{"compound": "melt-quenched amorphous Hf0.53Si0.47O1.581N0.279", "method": "ML-r²SCAN+rVV10", "remark": "a learned potential made the glass", "formation energy per atom [eV atom⁻¹]": -3.0}
{"compound": "orthorhombic Ba2Mg(BO3)2", "space_group": "Pnnm", "system": "(111) facet", "method": "ML-r2SCAN", "ionization potential [eV]": 4.5}
{"compound": "orthorhombic MnCu2Zn", "space_group": "Pmma", "method": "ML-r2SCAN", "incompressibility [GPa]": 123}
{"compound": "Sr0.5Pb0.5Hf0.75Ge0.25O3/SrSn0.75Zr0.25O3 heterojunction (substrate: PbSn0.5Ti0.5O3(001))", "method": "an ML model of a dielectric-dependent hybrid + SOC", "remark": "this method failed a lab check", "barrier height for holes going from the first layer to the second layer [eV]": 1.4}
{"compound": "amorphous SiO2/HfO2 with a mixed-oxide dipole layer (75% Ga, 25% Sc)", "method": "ML-r2SCAN", "remark": "a learned potential made the glass; this method failed a lab check; the HfO2 is largely crystalline", "ΔV_T [V]": 0.05}
{"compound": "rhombohedral PtIr3Si7", "space_group": "R-3c", "method": "ML-r²SCAN, quasi-harmonic to first order", "mean linear thermal expansion coefficient at 300 K from r2SCAN [×10⁻⁶ K⁻¹]": 7}
{"compound": "monoclinic Ti2RhIrAs2", "space_group": "Pm", "system": "Se substituting for As, at the defect's most favorable μ limit", "method": "ML-r²SCAN with HSE06 band edges", "remark": "further charges may be stable", "formation energy with the Fermi level at midgap [eV]": 1.1}
{"compound": "KSmS2 (0001)/MgI2 (0001) stack", "method": "ML-r²SCAN+rVV10 with HSE06 band edges", "remark": "4f levels left out", "barrier height for holes going from the film to the substrate [eV]": 3.7}
{"compound": "a-HfSiO4/AuCr interface", "method": "ML-r2SCAN", "remark": "a learned potential made the glass", "rigid work of separation [J/m²]": 0.7}
{"compound": "BaSi(AsO4)2", "space_group": "C2/m", "system": "at 300 K", "method": "ML-r2SCAN", "κ_lat without phonon-isotope scattering [W m⁻¹ K⁻¹]": 3}
{"compound": "orthorhombic ordered ZnAs0.5P0.5", "space_group": "P2_12_12_1", "method": "ML-r2SCAN", "G [GPa]": 48}
{"compound": "Ag2GeSeS2", "space_group": "Cc", "method": "ML-r²SCAN+rVV10", "hole eff. mass [m_e]": 1.1}
{"compound": "a-HfSiO4/Zr3Lu interface", "method": "ML-r2SCAN", "remark": "a learned potential made the glass; this method failed a lab check", "effective metal work function [eV]": 3.8}
{"compound": "tetragonal RhPO4", "space_group": "I4_1md", "system": "(100) facet", "method": "ML-r2SCAN", "ionization potential [eV]": 6.6}
{"compound": "melt-quenched amorphous Si0.91Ti0.09O1.687N0.209", "method": "ML-r2SCAN", "remark": "a learned potential made the glass", "formation energy per atom [eV atom⁻¹]": -2.7}
{"compound": "melt-quenched amorphous La0.91Ca0.09O0.208N0.831", "method": "ML-r²SCAN with HSE06's shift", "remark": "a learned potential made the glass; this method failed a lab check", "predicted E_Tauc [eV]": 2.5}
{"compound": "Hf7ZrO16", "space_group": "P1", "system": "interstitial H, in the growth that favours it most", "method": "ML-r²SCAN with HSE06 band edges", "remark": "further charges may be stable", "formation energy with the Fermi level at midgap [eV]": 1.2}
{"compound": "V in Pt at 600 K", "method": "ML-r2SCAN", "ΔG_seg at grain boundaries [eV]": 0.0}
{"compound": "Ag host with Sb solute at T = 700 K", "method": "ML-r2SCAN", "ΔG_seg at grain boundaries [eV]": -0.2}
{"compound": "monoclinic C6H20N3O8P", "space_group": "P2_1", "system": "(10-2) facet", "method": "ML-r2SCAN", "surface energy γ [J/m²]": 0.2}
{"compound": "CdTe (001)/ScAu interface", "method": "ML-r²SCAN with HSE06 band edges", "remark": "this method failed a lab check", "E_c − E_F at the interface [eV]": 0.2}
{"compound": "Y2O3 (110) (bixbyite structure) covered by NiAl (110)", "method": "ML-r²SCAN+rVV10", "remark": "this method failed a lab check", "reversible work per unit area to separate the interface into two free surfaces [J/m²]": 1.3}
{"compound": "Ga2O3 (01−12) (corundum structure) covered by Rh (111)", "method": "ML-r²SCAN+rVV10 with HSE06 band edges", "E_c − E_F at the interface [eV]": 1.7}
{"compound": "CoMnSiO4", "space_group": "Pnma", "method": "ML-r²SCAN+U", "remark": "without LO-TO splitting", "highest optical phonon frequency at Γ [cm⁻¹]": 976}
{"compound": "trigonal Rb3CeNb2O8", "space_group": "P-3m1", "system": "(10-11) facet", "method": "ML-RPBE", "H adsorption energy (RPBE) [eV]": 0.2}
{"compound": "melt-quenched amorphous B0.61W0.39O1.787N0.199", "method": "ML-r²SCAN with HSE06's shift", "remark": "a learned potential made the glass; this method failed a lab check", "predicted E_Tauc [eV]": 4.0}
{"compound": "TlSbO4", "space_group": "Cmcm", "method": "ML-r2SCAN", "incompressibility [GPa]": 114}
{"compound": "Pnma LaYO3(001) on Fdd2 Sr3P4(100), fit 2", "method": "ML-r²SCAN+rVV10 with HSE06 band edges", "barrier height for holes going from the film to the substrate [eV]": -2.7}
{"compound": "ZnO (000-1)/ZrPd3 interface", "method": "ML-r2SCAN", "interface energy [J/m²]": -0.2}
{"compound": "cubic SnS", "space_group": "P2_13", "system": "at a temperature of 300 K", "method": "ML-r²SCAN+rVV10", "κ_lat without phonon-isotope scattering [W m⁻¹ K⁻¹]": 1.8}
{"compound": "tetragonal Ni3Pd12Zn", "space_group": "P4/mmm", "method": "ML-r2SCAN", "Drude plasma energy ħΩ_p [eV]": 4.9}
{"compound": "tetragonal TaIrO5", "space_group": "P4/nmm", "method": "ML-r²SCAN+rVV10", "predicted bandgap energy [eV]": 0.0}